Values estimated by a neural network (not first-principles results).

Ge2SiO6 (Ibam); ML-r2SCAN+rVV10; total magnetic moment per atom 0.000 μB/atom
NbLi2O3F (R-3); ML-r²SCAN; total magnetic moment per atom 0.000 μB/atom
Na2HgS2 (C2/m); ML-r2SCAN+rVV10; total magnetic moment per atom 0.000 μB/atom
Ni12Zn11CuO24 (Cm); ML-r2SCAN+U; total magnetic moment per atom 0.014 μB/atom